Compound  Symmetry  System  Theory  Remark  Result
PbZrO3/Ba0.5Sr0.5ZrO3 on PbZr0.5Ti0.5O3(001)  -  -  an ML model of a dielectric-dependent hybrid with spin–orbit coupling  this method failed a lab check  conduction band lineup (Ba0.5Sr0.5ZrO3 measured from PbZrO3) 0.9 eV
amorphous 33.8Al$_2$O$_3$-59.2ZnO-7In$_2$O$_3$ (mol%)  -  -  ML-r2SCAN+rVV10  a learned potential made the glass  per-atom formation energy -2.4 eV per atom
interface between Cr3Pt and amorphous HfSiO4  -  -  ML-r²SCAN  a learned potential made the glass; this method failed a lab check  EWF 4.5 eV
Ca-Ni-Ti compound CaNi3Ti2  F-43m  -  ML-r²SCAN  -  Drude plasma frequency 2.8 eV
CuAu (101) coating on Sc-terminated ScB2 (11−21)  -  -  ML-r2SCAN+rVV10  this method failed a lab check  work of separation 2.5 J/m^2
Sc3GaO6 (scandium gallium oxide)  R-3  substitutional Zr on the Sc site (Zr_{Sc})  ML-r2SCAN with HSE06 band edges  further charges may be stable  transition level ε(0/-1) measured from the VBM 5.6 eV
PtTe2/SiGe (110)  -  -  ML-r2SCAN with HSE06 band edges  this method failed a lab check  n-type Schottky barrier height 0.7 eV
CaNi4As3 (calcium nickel arsenide)  P4/mmm  -  ML-r²SCAN  -  K0 112 GPa
Y4Si3S12  R3c  carriers: holes  ML-HSE06 with spin-orbit coupling where it matters, averaged at 300 K, over all directions  -  average hole effective mass (HSE06) 2.4 m_e
MnZr2MgLi4N6  C2  -  ML-HSE  -  estimated Eg 2.1 eV
iridium(II) oxide (IrO)  P-6m2  (10-10) slab  ML-RPBE  -  N adsorption energy (RPBE) 0.5 eV
AgNb2F12 (silver niobium fluoride)  P-1  (001) slab, from the bulk band edges  ML-HSE  -  valence band maximum below the vacuum level 11.0 eV
Ru5InSi4 (ruthenium indium silicide)  P4/mmm  (115) slab  ML-GGA-PBEsol  -  surface formation energy 1.9 J/m^2
MnCl2·4H2O  P21/c  -  ML-r2SCAN+U  -  G 11 GPa
SrZnAl2S5 (strontium zinc aluminum sulfide)  P21/c  interstitial Be atom (Be_{i}), at the chemical potential limit most favorable to the defect  ML-r2SCAN with HSE06 band edges  further charges may be stable  E_form (EF at midgap) 1.5 eV
In4LiP3Te2  I-4m2  -  ML-r²SCAN  -  optical permittivity ε_opt 9